β-Al0.5In0.25Ga1.25O3/β-Al0.5In0.5GaO3 on β-Al0.25In0.5Ga1.25O3(−201) | an ML model of a dielectric-dependent hybrid + SOC (remark: this method failed a lab check) | conduction band offset of β-Al0.5In0.5GaO3 with respect to β-Al0.5In0.25Ga1.25O3: -0.05 eV
junction between Ba0.5Sr0.5Sn0.5Ti0.5O3 and KNbO3 (substrate: YLuO3(001)) | an ML model of a dielectric-dependent hybrid + SOC (remark: this method failed a lab check) | conduction band offset of KNbO3 with respect to Ba0.5Sr0.5Sn0.5Ti0.5O3: -1.79 eV
YScO3/CaSnO3 on AgNbO3(001) | an ML model of a dielectric-dependent hybrid + SOC (remark: this method failed a lab check) | conduction band offset of CaSnO3 with respect to YScO3: -2.57 eV
junction between β-(In0.25Ga0.75)2O3 and β-(Al0.125Ga0.875)2O3 (substrate: β-Al0.75In0.25GaO3(010)) | an ML model of a dielectric-dependent hybrid + SOC (remark: this method failed a lab check) | conduction band offset of β-Al0.25Ga1.75O3 with respect to β-In0.5Ga1.5O3: 0.74 eV
LaLuO3/SrHfO3 on BaSnO3(001) | an ML model of a dielectric-dependent hybrid + SOC (remark: this method failed a lab check) | conduction band offset of SrHfO3 with respect to LaLuO3: -1.03 eV
junction between LaGaO3 and PbSn0.25Ti0.75O3 (substrate: LaAl0.75Lu0.25O3(001)) | an ML model of a dielectric-dependent hybrid + SOC (remark: this method failed a lab check) | conduction band offset of PbSn0.25Ti0.75O3 with respect to LaGaO3: -2.11 eV
junction between LaGa0.25In0.75O3 and SrZrO3 (substrate: SrGeO3(001)) | an ML model of a dielectric-dependent hybrid + SOC (remark: this method failed a lab check) | conduction band offset of SrZrO3 with respect to LaGa0.25In0.75O3: 0.06 eV
junction between Na0.5Ag0.5NbO3 and NaSbO3 (substrate: SrTiO3(001)) | an ML model of a dielectric-dependent hybrid + SOC (remark: this method failed a lab check) | conduction band offset of NaSbO3 with respect to Na0.5Ag0.5NbO3: -0.62 eV
SrZr0.25Sn0.75O3/SrTi0.75Ge0.25O3 on SrTiO3(001) | an ML model of a dielectric-dependent hybrid + SOC (remark: this method failed a lab check) | conduction band offset of SrTi0.75Ge0.25O3 with respect to SrZr0.25Sn0.75O3: -1.28 eV
junction between β-AlIn0.5Ga0.5O3 and β-Al1.25In0.25Ga0.5O3 (substrate: β-Ga2O3(010)) | an ML model of a dielectric-dependent hybrid + SOC (remark: this method failed a lab check) | conduction band offset of β-Al1.25In0.25Ga0.5O3 with respect to β-AlIn0.5Ga0.5O3: 0.73 eV
junction between β-(In0.125Ga0.875)2O3 and β-(Al0.625Ga0.375)2O3 (substrate: β-Ga2O3(−201)) | an ML model of a dielectric-dependent hybrid + SOC (remark: this method failed a lab check) | conduction band offset of β-Al1.25Ga0.75O3 with respect to β-In0.25Ga1.75O3: 1.06 eV
junction between β-Ga2O3 and β-AlGaO3 (substrate: β-Al1.25In0.25Ga0.5O3(010)) | an ML model of a dielectric-dependent hybrid + SOC (remark: this method failed a lab check) | conduction band offset of β-AlGaO3 with respect to β-Ga2O3: 1.13 eV
junction between Ca0.5Pb0.5Zr0.5Hf0.5O3 and Ba0.5Sr0.5Zr0.75Sn0.25O3 (substrate: SrHf0.75Ti0.25O3(001)) | an ML model of a dielectric-dependent hybrid + SOC (remark: this method failed a lab check) | conduction band offset of Ba0.5Sr0.5Zr0.75Sn0.25O3 with respect to Ca0.5Pb0.5Zr0.5Hf0.5O3: 0.06 eV
AgTaO3/KTaO3 on LSAT(001) | an ML model of a dielectric-dependent hybrid + SOC (remark: this method failed a lab check) | conduction band offset of KTaO3 with respect to AgTaO3: -0.19 eV
junction between β-(Al0.375Ga0.625)2O3 and β-(Al0.625Ga0.375)2O3 (substrate: β-In0.25Ga1.75O3(010)) | an ML model of a dielectric-dependent hybrid + SOC (remark: this method failed a lab check) | conduction band offset of β-Al1.25Ga0.75O3 with respect to β-Al0.75Ga1.25O3: 0.49 eV
LaGa0.25Sc0.75O3/Sr0.5Pb0.5ZrO3 on KTa0.25Nb0.75O3(001) | an ML model of a dielectric-dependent hybrid + SOC (remark: this method failed a lab check) | conduction band offset of Sr0.5Pb0.5ZrO3 with respect to LaGa0.25Sc0.75O3: -1.49 eV
junction between β-(Al0.125Ga0.875)2O3 and β-Al2O3 (substrate: β-Ga2O3(010)) | an ML model of a dielectric-dependent hybrid + SOC (remark: this method failed a lab check) | conduction band offset of β-Al2O3 with respect to β-Al0.25Ga1.75O3: 1.79 eV
junction between La0.5Bi0.5ScO3 and PbTiO3 (substrate: PbTiO3(001)) | an ML model of a dielectric-dependent hybrid + SOC (remark: this method failed a lab check) | conduction band offset of PbTiO3 with respect to La0.5Bi0.5ScO3: -1.20 eV
junction between PbSnO3 and NaSbO3 (substrate: NaSbO3(001)) | an ML model of a dielectric-dependent hybrid + SOC (remark: this method failed a lab check) | conduction band offset of NaSbO3 with respect to PbSnO3: -0.96 eV
junction between SrTiO3 and SrSn0.25Ti0.75O3 (substrate: KTaO3(001)) | an ML model of a dielectric-dependent hybrid + SOC (remark: this method failed a lab check) | conduction band offset of SrSn0.25Ti0.75O3 with respect to SrTiO3: 0.07 eV
SrTiO3/CaTiO3 on AgTaO3(001) | an ML model of a dielectric-dependent hybrid + SOC (remark: this method failed a lab check) | conduction band offset of CaTiO3 with respect to SrTiO3: 0.13 eV
junction between β-(Al0.25Ga0.75)2O3 and β-(Al0.625Ga0.375)2O3 (substrate: β-Al0.75In0.25GaO3(010)) | an ML model of a dielectric-dependent hybrid + SOC (remark: this method failed a lab check) | conduction band offset of β-Al1.25Ga0.75O3 with respect to β-Al0.5Ga1.5O3: 0.81 eV
LaGa0.5Y0.5O3/LaAl0.25Sc0.75O3 on BaTiO3(001) | an ML model of a dielectric-dependent hybrid + SOC (remark: this method failed a lab check) | conduction band offset of LaAl0.25Sc0.75O3 with respect to LaGa0.5Y0.5O3: -0.46 eV
junction between β-Al0.5In0.25Ga1.25O3 and β-Al1.25In0.25Ga0.5O3 (substrate: β-Al0.5In0.5GaO3(001)) | an ML model of a dielectric-dependent hybrid + SOC (remark: this method failed a lab check) | conduction band offset of β-Al1.25In0.25Ga0.5O3 with respect to β-Al0.5In0.25Ga1.25O3: 0.42 eV
junction between PbHfO3 and KTaO3 (substrate: K0.5Na0.5NbO3(001)) | an ML model of a dielectric-dependent hybrid + SOC (remark: this method failed a lab check) | conduction band offset of KTaO3 with respect to PbHfO3: -0.17 eV
Ba0.5Pb0.5TiO3/Ca0.5Pb0.5HfO3 on LaAl0.5Ga0.5O3(001) | an ML model of a dielectric-dependent hybrid + SOC (remark: this method failed a lab check) | conduction band offset of Ca0.5Pb0.5HfO3 with respect to Ba0.5Pb0.5TiO3: 2.00 eV
junction between β-(Al0.625Ga0.375)2O3 and β-ScGaO3 (substrate: β-Al1.5In0.25Ga0.25O3(001)) | an ML model of a dielectric-dependent hybrid + SOC (remark: this method failed a lab check) | conduction band offset of β-ScGaO3 with respect to β-Al1.25Ga0.75O3: -0.12 eV
junction between β-Al1.25In0.5Ga0.25O3 and β-(Al0.75In0.25)2O3 (substrate: β-Al1.25In0.5Ga0.25O3(010)) | an ML model of a dielectric-dependent hybrid + SOC (remark: this method failed a lab check) | conduction band offset of β-Al1.5In0.5O3 with respect to β-Al1.25In0.5Ga0.25O3: 0.42 eV
junction between β-AlIn0.5Ga0.5O3 and β-(Al0.75In0.25)2O3 (substrate: β-Al0.75In0.5Ga0.75O3(001)) | an ML model of a dielectric-dependent hybrid + SOC (remark: this method failed a lab check) | conduction band offset of β-Al1.5In0.5O3 with respect to β-AlIn0.5Ga0.5O3: 0.64 eV
β-Al0.75Ga1.25O3/β-Al0.5In0.5GaO3 on β-Al1.25Ga0.75O3(−201) | an ML model of a dielectric-dependent hybrid + SOC (remark: this method failed a lab check) | conduction band offset of β-Al0.5In0.5GaO3 with respect to β-Al0.75Ga1.25O3: -0.66 eV
junction between SrSn0.25Ti0.75O3 and Sr0.5Ca0.5Sn0.25Ti0.75O3 (substrate: CaZr0.75Ti0.25O3(001)) | an ML model of a dielectric-dependent hybrid + SOC (remark: this method failed a lab check) | conduction band offset of Sr0.5Ca0.5Sn0.25Ti0.75O3 with respect to SrSn0.25Ti0.75O3: 0.09 eV
junction between KTa0.75Nb0.25O3 and SrZr0.75Hf0.25O3 (substrate: AgNbO3(001)) | an ML model of a dielectric-dependent hybrid + SOC (remark: this method failed a lab check) | conduction band offset of SrZr0.75Hf0.25O3 with respect to KTa0.75Nb0.25O3: 2.30 eV